# Predictions of a model fitted to DFT for possibly hypothetical materials (not first-principles results)

[ML-r²SCAN] Ca3AlPRh2O10 (R-3c), at 300 K: κ_L = 3.24 W/(m K)
[ML-r²SCAN] ordered Ba0.5Ca0.5TaPO6 (P2_1/c, No. 14), at 300 K: κ_L = 1.44 W/(m K)
[ML-r2SCAN+U] Sr12La2Ti4Mn6O35 (P2), at 300 K: κ_L = 3.25 W/(m K)
[ML-r2SCAN+U+rVV10] Fe2PBr8Cl (P-31c, No. 163), at 300 K: κ_L = 0.70 W/(m K)
[ML-r2SCAN+rVV10] CsEuTeS3 (P-1, No. 2), at 300 K: κ_L = 0.77 W/(m K)
[ML-r²SCAN] CsIO4 (I4_1/a, No. 88), at 300 K: κ_L = 0.72 W/(m K)
[ML-r2SCAN+rVV10] Na2AgSbSe4 (P-43m, No. 215), at 300 K: κ_L = 0.43 W/(m K)
[ML-r²SCAN] Zn3MgRhO6 (P3, No. 143), at 300 K: κ_L = 7.1 W/(m K)
[ML-r²SCAN] K9Lu3P8O29 (P-1, No. 2), at 300 K: κ_L = 0.73 W/(m K)
[ML-r²SCAN] ThPdSn (F-43m, No. 216), at 300 K: κ_L = 5.8 W/(m K)
[ML-r²SCAN] AgLiScTaO5 (P4/nmm, No. 129), at 300 K: κ_L = 2.78 W/(m K)
[ML-r2SCAN+U] Ca3Cr2O6 (P312, No. 149), at 300 K: κ_L = 4.6 W/(m K)